Values estimated by a neural network for materials that may not exist

V<sub>2</sub>OCl<sub>4</sub> [Pnna, orthorhombic] was studied in ML-r2SCAN+U (remark: without LO-TO splitting), where its highest zone-center phonon frequency equals 596 cm⁻¹.
Within ML-r2SCAN, Ta3Fe21Pt8O8 [Pm-3m] (remark: without LO-TO splitting) is found to have a highest zone-center phonon frequency of 567 cm⁻¹.
La<sub>5</sub>Sb<sub>2</sub>Te [P4/mmm, tetragonal] was studied in ML-PBEsol+U (remark: without LO-TO splitting), where its highest zone-center phonon frequency equals 147 cm⁻¹.
C5H5N2AgO4 [P1] was studied in ML-r2SCAN+rVV10 (remark: without LO-TO splitting), where its highest zone-center phonon frequency equals 3458 cm⁻¹.
Within ML-r2SCAN+U, TaCdO4 [Imma] (remark: without LO-TO splitting) is found to have a highest zone-center phonon frequency of 951 cm⁻¹.
Within ML-r2SCAN, molybdenum mononitride [Pm-3m, cubic] (remark: without LO-TO splitting) is found to have a highest zone-center phonon frequency of 522 cm⁻¹.
Ba<sub>2</sub>BeF<sub>6</sub> [P6<sub>3</sub>mc, hexagonal] was studied in ML-r2SCAN (remark: without LO-TO splitting), where its highest zone-center phonon frequency equals 829 cm⁻¹.
Within ML-r2SCAN, Cd<sub>4</sub>Ta<sub>3</sub>SbO<sub>14</sub> [R-3m, rhombohedral] (remark: without LO-TO splitting) is found to have a highest zone-center phonon frequency of 904 cm⁻¹.
Within ML-r2SCAN, Y<sub>4</sub>SnCBi [Cmcm, orthorhombic] (remark: without LO-TO splitting) is found to have a highest zone-center phonon frequency of 461 cm⁻¹.
Within ML-r2SCAN+U+rVV10, VCl3 [P63/mcm] (remark: without LO-TO splitting) is found to have a highest zone-center phonon frequency of 370 cm⁻¹.
Co<sub>6</sub>Ir [R-3, rhombohedral] was studied in ML-r2SCAN (remark: without LO-TO splitting), where its highest zone-center phonon frequency equals 275 cm⁻¹.
HoCr<sub>2</sub>O<sub>5</sub> [Cmcm, orthorhombic] was studied in ML-r2SCAN+U (remark: without LO-TO splitting), where its highest zone-center phonon frequency equals 740 cm⁻¹.